# Machine-learning estimates for possibly hypothetical materials (not first-principles results)

## Pu2CaLi2O7 [I4/mmm]
ML-r2SCAN shifted to the HSE06 gap results
ideal solar cell efficiency for a 0.5 μm thick absorber with direct absorption only: 5.0 %

## ScLi5O4 [P2/m]
ML-r2SCAN shifted to the HSE06 gap results
ideal solar cell efficiency for a 0.5 μm thick absorber with direct absorption only: 0.0 %

## SnOsO4 [I41md]
ML-r2SCAN shifted to the HSE06 gap results
ideal solar cell efficiency for a 0.5 μm thick absorber with direct absorption only: 21.8 %

## Cd2PbF6 [C2/m]
ML-r2SCAN+rVV10 shifted to the HSE06 gap results
ideal solar cell efficiency for a 0.5 μm thick absorber with direct absorption only: 0.1 %

## TiCaLi2O4 [P3121]
ML-r2SCAN shifted to the HSE06 gap+SOC results
ideal solar cell efficiency for a 0.5 μm thick absorber with direct absorption only: 0.0 %

## Ta2LaNaO7 [P-3m1]
ML-r2SCAN shifted to the HSE06 gap results
ideal solar cell efficiency for a 0.5 μm thick absorber with direct absorption only: 0.1 %

## Mg4SnSi [R-3m]
ML-r2SCAN shifted to the HSE06 gap results
ideal solar cell efficiency for a 0.5 μm thick absorber with direct absorption only: 1.8 %

## GaInF6 [P-1]
ML-r2SCAN+U shifted to the HSE06 gap results
ideal solar cell efficiency for a 0.5 μm thick absorber with direct absorption only: 0.0 %

## MoKOCl4 [P21/c]
ML-r2SCAN+U shifted to the HSE06 gap results
ideal solar cell efficiency for a 0.5 μm thick absorber with direct absorption only: 2.6 %

## C13H9Ta3O6V2 [P-1]
ML-r2SCAN+rVV10 shifted to the HSE06 gap results
ideal solar cell efficiency for a 0.5 μm thick absorber with direct absorption only: 12.3 %

## RbLi2Se3H3 [P21/m]
ML-r2SCAN shifted to the HSE06 gap results
ideal solar cell efficiency for a 0.5 μm thick absorber with direct absorption only: 0.3 %

## LiGdC2O6 [C2/c]
ML-r2SCAN shifted to the HSE06 gap results
ideal solar cell efficiency for a 0.5 μm thick absorber with direct absorption only: 0.0 %